Calculated results with some random noise added

{"compound": "monoclinic HfO₂", "space_group": "P2₁/c", "system": "Sr at the Hf position paired with Sc at the Hf position (Sr_Hf–Sc_Hf)", "method": "approximate HSE06 hybrid DFT", "association energy (Fermi energy at the conduction band edge, energy released on pairing) [eV]": -0.04}